| compound | symmetry | functional | ε_2 at 5 eV excluding the intraband (Drude) term |
|---|---|---|---|
| Ca2Pd6Ru | P-3m1, #164 | ML-r²SCAN | 5.48 |
| YTi8O14 | Ia-3d, #230 | ML-r²SCAN | 4.41 |
| NbMo2Al | Cmmm, #65 | ML-r²SCAN | 13.4 |
| La3Ir2Ga3 | P-62m, #189 | ML-r²SCAN | 7.76 |
| Sc2TeGe | Cm | ML-r²SCAN | 8.7 |
| InRu2W2S8 | C2/c, #15 | ML-r²SCAN | 10.0 |
| Pd3Au4Ge4 | P-3m1, #164 | ML-r²SCAN | 6.76 |
| Ca4Rh8P7 | P2_1/m, #11 | ML-r²SCAN | 6.69 |
| Zr3Pt2Ga4 | I-4m2 | ML-r²SCAN | 11.4 |
| BaIr2Pt2 | P2_1/m, #11 | ML-r²SCAN | 6.75 |
| HfWC2 | R-3m | ML-r²SCAN | 11.5 |
| LaDy2Mg15Cu2Pt4 | Cc, #9 | ML-r²SCAN | 4.61 |